Estimated by a model fitted to DFT

Q: What does ML-r2SCAN+rVV10 give for the fcc aluminum(111)/tetragonal PaAs₂(001) interface?
A: The work of separation is 1.3 J/m².

Q: What does ML-r2SCAN+rVV10 give for the CsCl-type NdHg(110)/tetragonal tantalum dioxide (101) interface?
A: The work of separation is 2 J/m².

Q: What does ML-r2SCAN+rVV10 give for the anti-ThCr2Si2-type Gd₂BiO₂(001)/brownmillerite barium indate (100) interface (remark: this method failed a lab check: work of separation)?
A: The work of separation is 3.2 J/m².

Task: estimate the ML-r2SCAN+rVV10 result for P63/mmc Hf2S(10-10) on P63/mmc InGaO3(0001) (remark: this method failed a lab check: work of separation).
Answer: work of separation 2.7 J/m²

Q: What does ML-r2SCAN+rVV10 give for the L12 VRh₃(110)/rock-salt mercury polonide (110) interface?
A: The work of separation is 2.9 J/m².

Task: estimate the ML-r2SCAN+rVV10 result for Cmcm V2B3(010) on C2/m CuAl(11-2).
Answer: work of separation 3.9 J/m²

Q: What does ML-r2SCAN+rVV10 give for the tin selenide (010) [Cmcm]/orthorhombic zinc orthostannate (001) [spinel (100)] interface?
A: The work of separation is 1.1 J/m².

Q: What does ML-r2SCAN+rVV10 give for the orthorhombic FeAl₆(100)/half-Heusler YNiSb(110) interface (remark: this method failed a lab check: work of separation)?
A: The work of separation is 2.2 J/m².

Task: estimate the ML-r2SCAN+rVV10 result for the hexagonal magnesium(0001)/rhombohedral PdCoO₂(0001) interface.
Answer: work of separation 4.7 J/m²

Q: What does ML-r2SCAN+rVV10 give for Cmcm YGe(001) on Pnma Co2Si(001)?
A: The work of separation is 2.6 J/m².

Task: estimate the ML-r2SCAN+rVV10 result for the monoclinic Ta₆S(100)/orthorhombic YGe(001) interface.
Answer: work of separation 2.2 J/m²

Q: What does ML-r2SCAN+rVV10 give for the hexagonal NbAu₂(101̄1)/scheelite calcium tungstate (101) interface (remark: this method failed a lab check: work of separation)?
A: The work of separation is 1.1 J/m².

Task: estimate the ML-r2SCAN+rVV10 result for P42/mnm Ti2N(210) on P6/mmm La10Si8O3(10-10).
Answer: work of separation 2.6 J/m²

Task: estimate the ML-r2SCAN+rVV10 result for Pa-3 CuS2(100) on P4/mmm CoPt(001).
Answer: work of separation 2.8 J/m²

Q: What does ML-r2SCAN+rVV10 give for the cubic rubidium oxide (110)/fluorite-type mercuric fluoride (110) interface?
A: The work of separation is 1.9 J/m².

Q: What does ML-r2SCAN+rVV10 give for the rhombohedral RbHoO₂(101̄1)/rhombohedral KNdTe₂(101̄4) interface?
A: The work of separation is 0.6 J/m².